Estimated by a model fitted to DFT

compound  symmetry  system  theory  migration enthalpy [eV]
HfO2  P21/c  Lu interstitial [+3], monoclinic  ML-predicted r2SCAN  2.24